# Values estimated by a neural network for possibly hypothetical materials (not calculations)

With ML-r²SCAN, we obtain for Sr3Fe8Co3As6 (P4/mmm) a plasmonic quality factor −ε_1/ε_2 at 633 nm of 0.0.

With ML-r²SCAN, we obtain for SnAuSrF7 (#67) a predicted electronic band gap E_g with SOC included of 1.7 eV.

With ML-r²SCAN, we obtain for WPtMg (P4/nmm) an ε_2^inter(2 eV) of 28.

With ML-r²SCAN, we obtain for TiMgLiF6 (#149) an electronic band gap at the r2SCAN level without SOC of 1.4 eV.